Machine-learning estimates for known or invented materials.

- ScCoSr2O5 (R3, rhombohedral): ML-r2SCAN+U splitting between the lowest CB and the next like-spin CB 0.04 eV
- Cu2La2SrO7 (I4/mmm, tetragonal): ML-r2SCAN splitting between the lowest CB and the next like-spin CB 0.01 eV
- Zr2Pu2Sr5Cs4O17 (R3c, rhombohedral): ML-r2SCAN splitting between the lowest CB and the next like-spin CB 0.02 eV
- VAlGaF6 (P312, trigonal): ML-r2SCAN+U splitting between the lowest CB and the next like-spin CB 0.72 eV
- Ni5NpGd4CaO16 (P-1, triclinic): ML-r2SCAN+U splitting between the lowest CB and the next like-spin CB 0.18 eV
- CuBi2GeO6 (C2, monoclinic): ML-r2SCAN+U splitting between the lowest CB and the next like-spin CB 1.42 eV
- MoPuRb2CsF11 (P2, monoclinic): ML-r2SCAN+U splitting between the lowest CB and the next like-spin CB 0.02 eV
- Mn5ZnCl12 (C2/m, monoclinic): ML-r2SCAN+U+rVV10 splitting between the lowest CB and the next like-spin CB 0.15 eV
- CuNb2F12 (P-1): ML-r2SCAN+rVV10 splitting between the lowest CB and the next like-spin CB 2.46 eV
- SnFe12O19 (P63/mmc): ML-r2SCAN+U splitting between the lowest CB and the next like-spin CB 0.01 eV
- FeNa2I4 (I-42m, tetragonal): ML-r2SCAN+U+rVV10 splitting between the lowest CB and the next like-spin CB 0.03 eV
- Cs2CuCoO4 (Fddd): ML-r2SCAN+U splitting between the lowest CB and the next like-spin CB 0.01 eV
- MnLi2F6 (P-3m1, trigonal): ML-r2SCAN+U splitting between the lowest CB and the next like-spin CB 0.02 eV
- C14H24Cr2O18 (P-1, triclinic): ML-r2SCAN+rVV10 splitting between the lowest CB and the next like-spin CB 0.10 eV
- K2UPuO6 (Fm-3m): ML-r2SCAN splitting between the lowest CB and the next like-spin CB 0.02 eV
- TiCoBa2O6 (P2_1/c, monoclinic): ML-r2SCAN+U splitting between the lowest CB and the next like-spin CB 0.01 eV